ML estimates for real and hypothetical materials (not calculations).

ML-DFT (r2SCAN) run on Ba6BiN2Sn(11-20) surface in P-6m2 finished: surface energy per unit area = 0.45 J/m^2